tetragonal CaPt2SnHf (P4/nmm) by ML-HSE06 => estimated bandgap energy 0.0 eV
rhombohedral InGa3(LaO3)4 (R32) by ML-HSE06 => estimated bandgap energy 5.0 eV
monoclinic Y2Ge3B6Se3 (P2_1/m) by ML-HSE06 => estimated bandgap energy 0.7 eV
MnCrGa2Si2 (P-4m2) by ML-HSE06 => estimated bandgap energy 0.0 eV